Output of a DFT surrogate.

[ML-DFT-r2SCAN] Li2HfSe3 [#12]: electron band mass = 0.57 m_0
[ML-r2SCAN+U] Ga3MoP6Se2O27 [#130], temperature: 300 K: isotopically pure lattice thermal conductivity = 1.40 W/(m·K)
[ML-DFT-HSE06] Na4Al2In4Ge4Te3As4 [#7]: predicted electronic band gap = 0.99 eV
[ML-r2SCAN+rVV10] LiInTe [R-3m], Te and In on each other's sites, charge: 0: ΔE for site exchange of a nearby atom pair = 2.35 eV